Rough figures, taken from calculations and perturbed at random

Within approximate HSE06, a nearest-neighbor pair of a Zn_In substitution and Sn at an In site in c-In2O3 is found to have a neutral complex dissociation energy of 2.79 eV. Within approximate HSE06, the Si_Hf-Si_Hf pair in HfZrO4 (Pc) (an ordered alloy) (remark: the host may rearrange around Si_Hf–Si_Hf(+2)) is found to have an energy released by the reaction Si_Hf(+1) + Si_Hf(+1) → Si_Hf–Si_Hf(+2) of 0.95 eV. Within approximate HSE06, the nearest-neighbour configuration of one Mg atom in place of a host Si atom and a single As atom replacing Si in alpha-quartz SiO2 (P3221) (remark: the host may rearrange around As_Si–Mg_Si(+2); the host may rearrange around Mg_Si(+1); a lower state of Mg_Si(+1) may be missing) is found to have an association energy for As_Si(+1) + Mg_Si(+1) → As_Si–Mg_Si(+2) of 0.73 eV. Within approximate HSE06, a nearest-neighbor pair of substitutional Zr on the Hf sublattice and Y at a Hf site in polar orthorhombic HfO2 (remark: the host may rearrange around Y_Hf(+1)) is found to have a pair binding energy at total charge +1 of 0.32 eV. The Ge-on-Si substitution as a nearest neighbour of O at a site normally held by C in 4H-SiC was studied in approximate HSE06, where its association energy for Ge_Si(0) + O_C(0) → Ge_Si–O_C(0) equals 0.36 eV. Within approximate HSE06, a nearest-neighbor pair of an extra, interstitial oxygen atom and phosphorus replacing a silicon atom in SiGe, ordered as zinc blende (the real alloy is random) (remark: P_Si–O_i(+1) can rearrange into a lower defect; P_Si(+1) can rearrange into a lower defect) is found to have a neutral binding energy of 0.15 eV. Within approximate HSE06, a magnesium atom occupying a zinc site paired with a V_In vacancy in crystalline InGaZnO4, with Ga and Zn ordered in rows (remark: the host may rearrange around Mg_Zn–v_In(0); Mg_Zn–v_In can rearrange into a lower defect; the host may rearrange around v_In(0)) is found to have an equilibrium binding energy at the valence band's top of 0.07 eV. Interstitial Ar diffusion in GaN (P63mc) (wurtzite, charge 0) was studied in approximate r2SCAN, where its diffusion barrier (within the (0 0 1) plane) equals 1.3 eV. C on the N sublattice and a single O atom replacing N side by side in bulk hexagonal BN was studied in approximate HSE06, where its ε(+1/0) above the valence band maximum equals 1.1 eV. N(O) diffusing via V(O) with charge +1 in α-Al2O3 was studied in approximate r2SCAN, where its activation energy for migration (in all three dimensions) equals 2.83 eV. Within approximate HSE06, one Se atom in place of a host Si atom adjacent to O at an interstitial site in c-Si is found to have a reaction energy gain for Se_Si(+1) + O_i(0) → Se_Si–O_i(+1) of 0.39 eV. Substitutional Mg on the Ni sublattice diffusing with a Ni vacancy in fcc Ni was studied in approximate r2SCAN, where its migration energy (in all three dimensions) equals 1.73 eV. Mg at a Zn site next to substitutional Si on the Zn sublattice in wurtzite ZnO was studied in approximate HSE06, where its stabilization energy of the pair in Mg_Zn(0) + Si_Zn(+2) → Mg_Zn–Si_Zn(+2) equals 0.32 eV. Within approximate HSE06, Mg at a site normally held by Cu next to the Cu monovacancy in Cu2O (Pn-3m) is found to have a binding energy (positive if they attract) (Mg_Cu(+1) + v_Cu(-1) → Mg_Cu–v_Cu(0)) of 2.62 eV. Within approximate r2SCAN, the 0 state of interstitial Sn atoms in zircon, ZrSiO4 is found to have a migration barrier (along [0 0 1]) of 0.64 eV. N on O's site next to Sn on Ga's site in β-Ga2O3 was studied in approximate HSE06, where its ε(+1/0) above the valence band maximum equals 1.27 eV. Within approximate HSE06, interstitial N next to N at an interstitial site in wurtzite AlN is found to have a binding energy for N_i(0) + N_i(0) → N_i–N_i(0) of 1.92 eV. P substituting for S immediately neighbouring Nb on the Mo sublattice in 2H-MoS2 (P63/mmc) was studied in approximate HSE06, where its transition level above valence band (-1/-2) equals 0.46 eV. Substitutional La on the Zr site paired with Ge at a site normally held by Zr at nearest-neighbour distance in m-ZrO2 was studied in approximate HSE06, where its binding energy (positive if they attract) (Ge_Zr(0) + La_Zr(-1) → Ge_Zr–La_Zr(-1)) equals 0.95 eV. A vacancy on the Y sublattice and an empty O lattice site on neighbouring sites in bixbyite Y2O3 was studied in approximate HSE06 (remark: the host may rearrange around v_O–v_Y(+2)), where its binding energy (positive if they attract) (v_O(+2) + v_Y(0) → v_O–v_Y(+2)) equals 1.8 eV. O substituting for F and the Na-on-Ca substitution side by side in CaF2 (Fm-3m) was studied in approximate HSE06 (remark: the host may rearrange around O_F(+2)), where its binding energy (positive if they attract) (Na_Ca(0) + O_F(+2) → Na_Ca–O_F(+2)) equals 1.61 eV. Within approximate HSE06, the F_O substitutional defect next to an empty O lattice site in rutile GeO2 is found to have a +3/+1 ionization level above the VBM of 2.48 eV. Within approximate HSE06, Ti on W's site in 2H-WS2 is found to have a transition level above valence band (0/-1) of -0.16 eV. Diffusing Mn interstitials in the +1 charge state in BAs (zinc-blende, unpaired electrons: 4) was studied in approximate r2SCAN, where its kinetic barrier to long-range diffusion (in all three dimensions) equals 1.24 eV.